1. NaSnF6 in #72: ML-r2SCAN and HSE06 linear birefringence 0.073
2. SrTiGeO5 in #43: ML-r2SCAN linear birefringence 0.153
3. YScO2Se in #11: ML-HSE06 linear birefringence 0.145
4. lanthanum fluoride in #63: ML-HSE06 linear birefringence 0.040
5. Be13Si2P6 in #217: ML-HSE06 linear birefringence 0.007
6. SrHfRu2Au2O11 in R-3m: ML-r2SCAN+U and HSE06 linear birefringence 0.484
7. TaV15Si8O56 in #146: ML-r2SCAN, of the electrons alone, at long wavelengths linear birefringence 0.036
8. MnZnIn4Se4S4 in #8: ML-HSE06 linear birefringence 0.047
9. BaMo2O6 in #148: ML-r2SCAN+U and HSE06 linear birefringence 0.469
10. potassium metagermanate in #193: ML-HSE06 linear birefringence 0.038
11. Ba3Sr2CaTe6 in #12: ML-r2SCAN and r2SCAN+rVV10 linear birefringence 0.009
12. RhVS4 in #78: ML-r2SCAN+U, of the electrons alone, at long wavelengths linear birefringence 1.318